intermetallic SrGaSnAu (space group Pm, monoclinic) was studied in ML-r2SCAN, where its CIELAB lightness L* equals 78.0.
CaLa₇Bi₁₄Se₃₅S (space group P1̄, triclinic) was studied in ML-r2SCAN, where its Young's modulus E equals 45.9 GPa.